Estimated by a model fitted to DFT

Calculations on a N–Ca defect pair (N_S–Ca_Mo) in molybdenite (MoS2) in P6_3/mmc with surrogate HSE yield a binding energy (positive if they attract) (between neutral defects) of 0.9 eV.